Estimates, from a fitted model

Each compound, then its ML-estimated index n
AsKO5Si is 1.63
Pb0.621Cd0.3Ca0.0079Sr0.0711F2 is 1.72
TeBr4 is 2.41
NiS1.25Se0.75 is 3.64
K0.7Na0.3AlSiO4 is 1.53
Zn3Al2(SiS4)3 (Ia-3d, cubic) is 2.39
Ca0.38Sr0.31Ba0.31F1.95H0.05 is 1.46
Ca2Mg3Si2N6 is 2.13
BaGe2Pt2O7 is 2.00
Na1.7Li0.3BH4ClO4 is 1.51
CsLuBr4O12 (P-1, triclinic) is 1.73
Rb3Ni3CCl12 is 1.69
NH4H2AsSe4 is 2.27
NaCr(SiS3)2 is 2.43
Sr3F3Bi0.85Au0.15Se3 is 2.49
SrHfSi3O9 is 1.65
Ag3FeC6N6 is 1.78
ScBS3 is 2.53
RbNaMg2Si4O10F2 is 1.53
Rb2NaFeCl6 is 1.74
Y3Ga5S12 is 2.42
Al0.9In0.1N is 2.14
La0.16Ba0.84TiO3 is 2.36
TbTaSe4 is 3.27